A fitted model's guesses for known or invented materials

With ML-r²SCAN, we obtain for orthorhombic Cs<sub>3</sub>ReO<sub>5</sub> (No. 63) a modulus of elasticity in shear of 12.4 GPa.